However they are worded, all statements below give machine-learned estimates of the named method's results, not calculations or measurements. Some random noise has been added.

We report the surrogate HSE06 hybrid DFT defect-pair binding energy for the nearest-neighbour pair of a vacancy on the Te sublattice and the Te monovacancy in monolayer MoTe₂ (remark: all defects neutral) as 0.7 eV.
Entry for interstitial Cl next to interstitial Zn in α-Al2O3 (R-3c): surrogate HSE06 hybrid DFT Eb (neutral pair from neutral constituents, isolated defects minus complex) = 5.3 eV.
The surrogate r2SCAN meta-GGA data give the segregation energy for one Mg atom in place of a host Si atom where a-Y₀.₈Ta₀.₂O₁.₇ meets SiGe₃(001) (remark: an idealized interface; a learned potential made the glass) as -1.1 eV.
Note that the surrogate HSE06 hybrid DFT pairing energy (neutral pair from neutral constituents, energy released on pairing) for a Si(Ge)-Cu(i) pair in rutile GeO2 (P4_2/mnm, No. 136) is about 0.6 eV.
Here the segregation energy per atom (most stable interface position minus a position inside the semiconductor) for Ga on the Si sublattice where C₄₉-TiSi₂ meets SiGe(110) (remark: an idealized interface) is given by surrogate r2SCAN meta-GGA as -0.34 eV.
For reference, the surrogate r²SCAN+rVV10 work of adhesion (energy per area to part the interface into relaxed surfaces, leaving the impurity where the energy is lower) for CaMoO₄(001) (scheelite type) coated with Au(001), with F at 2.8 atoms per nm² at the boundary (remark: this method failed a lab check: a work of adhesion's change between two substrates) is 1.0 J m-2.
For a system consisting of the Pt interstitial in the interfacial region of GdSi₂/Ge(100) (remark: an idealized interface), the surrogate r2SCAN meta-GGA segregation energy (best interface site versus semiconductor bulk, negative values favour pile-up) is about -3.9 eV.
Note that the surrogate HSE06 hybrid DFT total binding energy (energy released on assembling the neutral cluster from isolated neutral defects) for the In3SV cluster in diamond-cubic Ge (#227) is about 5.0 eV.
At the surrogate r2SCAN meta-GGA level, the interfacial dopant segregation energy for the Zn_Si substitutional defect at the plane of contact between V₂H and Si(100) (remark: an idealized interface) is -1.84 eV.
Based on surrogate HSE06 hybrid DFT, the binding energy (positive if they attract) (between neutral defects) for P on Ge's site next to interstitial O in zinc-blende SiGe (F-43m, an ordered alloy) is estimated at about 0.7 eV.
Within surrogate HSE06 hybrid DFT, the association energy (neutral defects, energy cost of separating the pair) for the complex formed by the B interstitial and a Te substitutional in silicon-I comes to 1.2 eV.
